This document contains no calculations or measurements, only machine-learned estimates of what each named method would give. Some random noise has been added.

For substitutional S at the interface of Mg on SiGe(001) (remark: an idealized interface), we find the surrogate r2SCAN meta-GGA dopant segregation energy to be about -5.2 eV.
Method: surrogate r2SCAN meta-GGA; property: interface segregation energy (referenced to the dopant inside the semiconductor, negative if the best interface site attracts it); structure: the Re (hcp)/SiGe(001) interface with Pd at an interstitial site (remark: an idealized interface); value: about -1.55 eV.
Q: What is the surrogate r2SCAN meta-GGA segregation energy per dopant atom for one Fe atom in an interstitial position placed at the Y (hcp)-on-Ge(111) interface (remark: an idealized interface)? A: about -1.7 eV.
Q: What is the surrogate r2SCAN meta-GGA dopant segregation energy for a single Mn interstitial at an interface site in the amorphous Ta0.6Si0.4O2.3/Si(001) stack (remark: an idealized interface; a learned potential made the glass)? A: about 0.2 eV.
For an extra Ti atom between lattice sites sitting between the HfSi (FeB type) film and the SiGe(110) surface (remark: an idealized interface), the surrogate r2SCAN meta-GGA bulk-to-interface transfer energy (dopant energy at the best interface site minus that in the semiconductor) is -2.34 eV.
In this work, the interface segregation energy (referenced to the dopant inside the semiconductor, negative if the best interface site attracts it) for an interstitial Na atom in the interfacial region of amorphous TiZrO4/Ge(001) (remark: an idealized interface; a learned potential made the glass) at the surrogate r2SCAN meta-GGA level is about -2.57 eV.
For the dopant segregation energy of the Ni interstitial where LaCu2 (relaxed from COD 1524225) meets Si(001) (remark: an idealized interface), surrogate r2SCAN meta-GGA yields -1.8 eV.
Result for the B-on-Si substitution where Zr5Si3 meets Si(111) (remark: an idealized interface), surrogate r2SCAN meta-GGA level, best-site segregation energy (interface minus semiconductor interior): -0.8 eV.
Going by surrogate r2SCAN meta-GGA, the interface segregation energy (referenced to the dopant inside the semiconductor, negative if the best interface site attracts it) for Ga at a site normally held by Si at the interface between Sr5Ge3 and SiGe(001) (remark: an idealized interface) should be -0.4 eV.
For a system consisting of an interface between amorphous HfO2 and Si(001) containing a single Au interstitial (remark: an idealized interface; a learned potential made the glass), the surrogate r2SCAN meta-GGA dopant segregation energy (positive if the dopant prefers the semiconductor interior to every interface site) is -0.95 eV.
For one C atom in place of a host Ge atom at the interface between NiAl and Ge(110) (remark: an idealized interface), the best-site segregation energy expected from surrogate r2SCAN meta-GGA is about -0.44 eV.
The surrogate r2SCAN meta-GGA data give the interface segregation energy (lowest-energy interface site minus semiconductor bulk site) for the C_Si substitutional defect where TiGa3 meets Si(001) (remark: an idealized interface) as -0.1 eV.
